At the ML-r²SCAN+D3 level, amorphous As20Ge24S40Te16 (remark: a learned potential made the glass) shows a formation energy of -0.09 eV/atom.
At the ML-r²SCAN+rVV10 with HSE06 band edges level, PdS(110) grown on Si(110) shows a valence offset (film less substrate) of -0.49 eV.
At the ML-r²SCAN+rVV10 level, SrMg2As2(0001) on a Ge2Sb2Te5(0001) substrate, fit 2 (remark: this method failed a lab check) shows a work of separation of 0.44 J/m².
At the ML-r²SCAN level, Tl2TiCl2F4 (C2/m) shows an electron effective mass of 12.1 m_e.
According to ML-r²SCAN+rVV10 with HSE06 band edges, YN(100) grown on KNO3(11-20) has a valence offset (film less substrate) of 4.06 eV.
At the ML-r²SCAN with HSE06 band edges level, β-Ga2O3(-201) covered by La (remark: this method failed a lab check) shows an electron barrier of -0.26 eV.
According to ML-r²SCAN+rVV10 with HSE06 band edges, R3m GeTe(11-20) on R-3c Al2O3(01-12) has a valence offset (film less substrate) of 4.13 eV.
At the ML-r²SCAN+rVV10 level, P4/mmm FeNi(001) on P63/mcm Mn5Ge3(10-10) (remark: this method failed a lab check) shows a work of separation of 3.74 J/m².
According to ML-r²SCAN, an amorphous SiO2/HfO2 stack with an oxide layer whose cations are 75% bismuth and 25% gallium (remark: a learned potential made the glass; this method failed a lab check; the HfO2 is largely crystalline) has a threshold shift of -0.571 V.
According to ML-r²SCAN with hybrid band edges, the 4H-SiC–Ho0.8Ti0.2O0.97N0.42 interface (remark: a learned potential made the glass; this method failed a lab check; 4f levels left out) has an electron barrier of -0.22 eV.
At the ML-r²SCAN level, Li3AlO3 (C2/m) shows a static dielectric constant of 7.3.
At the ML-r²SCAN level, a dilute Ti solute in Au (Fm-3m) shows a heat of solution from its element of -1.16 eV.